* rhombohedral HgGa4Sb4Te (R3m), Si on the Ga site (Si_Ga): ML-r²SCAN+rVV10 with HSE06 band edges (remark: further charges may be stable) (+/0) charge transition level above the VBM 0.55 eV
* hexagonal BaAgAs (P6_3/mmc), (10-12) surface plane, from the bulk band edges: ML-HSE06 hybrid DFT IP 3.07 eV
* fcc Pt, dilute solid solution of molybdenum: ML-r2SCAN meta-GGA dissolution energy from the elemental solute -1.81 eV
* Mg0.375Cd0.625Te–CdTe0.9375Se0.0625 heterointerface, coherently strained to (001)-oriented MgTe: ML-HSE06 with spin–orbit coupling (remark: this method failed a lab check) conduction band offset (second layer relative to the first layer) -0.43 eV
* Au3Ta/a-ZrO2 interface, interfacial oxygen 4.5 nm⁻²: ML-r2SCAN meta-GGA (remark: a learned potential made the glass) work of separation with slabs frozen at the interface geometry 3.27 J m-2
* LiSi2As3 (Cmc21), interstitial Li: ML-HSE06 hybrid DFT (remark: further charges may be stable) (+/0) charge transition level above the VBM 1.66 eV
* NiAl(110)/1L ZrS2 contact: ML-r²SCAN+rVV10 with HSE06 band edges (remark: this method failed a lab check) electron Schottky barrier 0.39 eV
* monoclinic Cu2AlSe2S (Cc): ML-r2SCAN meta-GGA ΔEf -0.63 eV/atom